Predictions of a model fitted to DFT for materials that may not exist (not simulated directly)

Calculations on a Fe_Sn center in SnCdCu2Se3S (space group Cm) with ML-r²SCAN with HSE06 band edges (remark: further charges may be stable) yield a (0/-1) charge transition level above the VBM of 0.3 eV.
With ML-r²SCAN with HSE06 band edges, we obtain for a Va_Ce center in CeI3O9 (space group P21/c) (remark: further charges may be stable) a (0/-1) charge transition level above the VBM of 1.2 eV.